Surrogate-model predictions

Compound	Symmetry	System	Theory	Remark	Result
alpha-aluminum oxide	-	Nb(Al)-Zn(Al)	ML-estimated HSE06	shallow levels aren't counted	transition level above valence band (-1/-2) 7.48 eV
wurtzite ZnO	P63mc	In on Zn's site next to Re on Zn's site	surrogate HSE06	shallow levels aren't counted	transition level above valence band (+3/+2) 1.52 eV
monoclinic hafnia	P21/c	Re(Hf)-Sc(Hf)	surrogate HSE06	shallow levels aren't counted	transition level above valence band (0/-1) 3.95 eV
β-Ga2O3	C2/m	Cl on O's site next to interstitial Cr	ML-predicted HSE06	shallow levels aren't counted	transition level above valence band (+2/+1) 3.28 eV
diamond cubic silicon	Fd-3m	C(i)-Co(i)	ML-estimated HSE06	shallow levels aren't counted	transition level above valence band (0/-1) 0.87 eV
calcium fluoride	Fm-3m	Mg(Ca)-Na(i)	ML-estimated HSE06	shallow levels aren't counted	transition level above valence band (+1/0) 8.68 eV
4H-silicon carbide	P63mc	P(Si)-v(Si)	surrogate HSE06	shallow levels aren't counted	transition level above valence band (-2/-3) 2.79 eV
quartz-type germania	-	O(Ge)-Ti(Ge)	surrogate HSE06	shallow levels aren't counted	transition level above valence band (0/-2) 4.27 eV
zinc-blende SiGe	-	Sn(Ge)-Ni(i), ordered alloy structure	estimated HSE06	shallow levels aren't counted	transition level above valence band (+1/0) 0.1 eV
Cu2O	Pn-3m	C on O's site next to Ca on Cu's site	surrogate HSE06	shallow levels aren't counted	transition level above valence band (0/-1) 1.18 eV
magnesia	Fm-3m	F(O)-Sn(Mg)	surrogate HSE06	shallow levels aren't counted	transition level above valence band (0/-1) 6.1 eV
wurtzite GaN	P63mc	Mo on Ga's site next to Si on Ga's site	ML-predicted HSE06	shallow levels aren't counted	transition level above valence band (+1/0) 3.16 eV
sphalerite (ZnS)	-	B incorporated on the Zn sublattice complexed with Fe incorporated on the Zn sublattice	ML-predicted HSE06	shallow levels aren't counted	transition level above valence band (+1/0) 2.85 eV
tungstenite (tungsten disulphide)	P63/mmc	Nb(W)-Cr(i)	ML-estimated HSE06	shallow levels aren't counted	transition level above valence band (+1/0) 1.15 eV
tetragonal SrTiO3	I4/mcm	vacancy of O next to interstitial C	ML-HSE06	shallow levels aren't counted	transition level above valence band (+3/+2) 2.53 eV
ZrSiO4	I41/amd	Br on O's site next to Te on O's site	ML-HSE06	shallow levels aren't counted	transition level above valence band (+3/+2) 1.47 eV
alpha-quartz SiO2	P3221	Cu on Si's site next to Hf on Si's site	estimated HSE06	shallow levels aren't counted	transition level above valence band (0/-1) 1.59 eV
diamond-cubic Ge	Fd-3m	Lu on Ge's site next to interstitial Cl	surrogate HSE06	shallow levels aren't counted	transition level above valence band (+2/0) 0.01 eV
baddeleyite (zirconium dioxide)	-	Te(O)-Mn(i)	estimated HSE06	shallow levels aren't counted	transition level above valence band (+2/+1) 2.66 eV
cubic diamond (carbon)	-	Fe(C)-P(C)	ML-predicted HSE06	shallow levels aren't counted	transition level above valence band (+1/0) 2.14 eV
β-silicon nitride	-	Ta(Si)-O(i)	ML-predicted HSE06	shallow levels aren't counted	transition level above valence band (+1/-1) 1.64 eV
h-boron nitride	P63/mmc	Mo(B)-W(B)	ML-HSE06	shallow levels aren't counted	transition level above valence band (-1/-2) 5.33 eV
rutile titania	P42/mnm	Cr(i)-Mn(i)	estimated HSE06	shallow levels aren't counted	transition level above valence band (+7/+6) 0.86 eV
HZO	Pc	As(Hf)-v(Hf), ordered alloy structure	ML-estimated HSE06	shallow levels aren't counted	transition level above valence band (0/-3) 1.71 eV
zircon-type hafnium orthosilicate	-	Hf(Si)-Co(i)	estimated HSE06	shallow levels aren't counted	transition level above valence band (-1/-2) 6.78 eV
cubic Y2O3	Ia-3	Be on Y's site next to interstitial O	estimated HSE06	shallow levels aren't counted	transition level above valence band (+2/+1) 0.73 eV
wurtzite aluminum nitride	-	I(N)-C(i)	estimated HSE06	shallow levels aren't counted	transition level above valence band (+6/+4) 0.18 eV
ceria (cerium dioxide)	-	Ca(Ce)-Ga(Ce)	estimated HSE06	shallow levels aren't counted	transition level above valence band (-1/-3) 1.33 eV
B3 aluminum arsenide	-	Mg(Al)-Ni(i)	estimated HSE06	shallow levels aren't counted	transition level above valence band (+1/0) 0.63 eV
rhombohedral LAO	R-3c	v(Al)-Ni(i)	ML-HSE06	shallow levels aren't counted	transition level above valence band (+1/0) 1.19 eV
IGZO	P2/m	Ca(Ga)-v(In), ordered alloy structure	estimated HSE06	shallow levels aren't counted	transition level above valence band (+1/0) 0.51 eV
zinc-blende gallium(III) arsenide	F-43m	Y(Ga)-v(Ga)	ML-HSE06	shallow levels aren't counted	transition level above valence band (-2/-3) 0.72 eV